Task: estimate the ML-r2SCAN result for La6Sc3Ga4Ag3Sn2 (P1).
Answer: interband ε2 (2 eV) 19.0

Q: What does ML-r²SCANh give for Sr3Mg3Te2O12 (Ia-3d)?
A: The estimated least direct gap is 4.63 eV.

Task: estimate the ML-r2SCAN result for Ca3WN4 (Pmn21).
Answer: gap slope with pressure 26 meV/GPa

Q: What does ML-r²SCAN+rVV10 give for Ag3SrTe4 (I-42m)?
A: The universal anisotropy index is 1.42.

Q: What does ML-r2SCAN give for CaIrPdAu2 (P4/nmm)?
A: The interband ε2 (5 eV) is 5.43.

Task: estimate the ML-r²SCAN+rVV10 and r²SCAN result for Sr3Ag2Te4 (C2/m).
Answer: electron Frohlich coupling 1.10

Q: What does ML-r2SCAN give for Sc3SAs4 (Cmmm)?
A: The unscreened plasma energy of free electrons is 4.90 eV.

Task: estimate the ML-r2SCAN result for SrLaAu2Zn2 (P-3m1).
Answer: least unscreened plasma energy over polarisations 3.34 eV

Task: estimate the ML-r2SCAN result for Nb4Mo3Cu (Pmmm).
Answer: width of hyperbolic range 0.000 eV

Task: estimate the ML-r2SCAN result for La5Y2Sc3Zn9Ag6 (I-42m).
Answer: lowest plasma frequency 1.77 eV

Task: estimate the ML-r²SCAN+rVV10 result for BiGa3Te6 (R3m).
Answer: distance to the next valence band 0.054 eV

Q: What does ML-r2SCAN give for Ca11Ti7Ga7Fe7Ru14 (P-3m1)?
A: The resistivity times mean free path is 37.2 ×10⁻¹⁶ Ω m².

Q: What does ML-r²SCAN+U shifted to the HSE06 gap give for Ni2Sc2O5 (P-1)?
A: The onset of direct absorption at 10 per μm is 4.94 eV.

Q: What does ML-r2SCAN give for Sc2IrPtGa4 (Amm2)?
A: The states at Fermi level with spin-orbit coupling is 0.482 per eV per atom.

Q: What does ML-r2SCAN give for Ca3PtC4 (C2/m)?
A: The longitudinal sound speed is 5.09 km/s.

Q: What does ML-r2SCAN give for TlBa4Bi3O12 (C2/m)?
A: The least unscreened plasma energy over polarisations is 1.43 eV.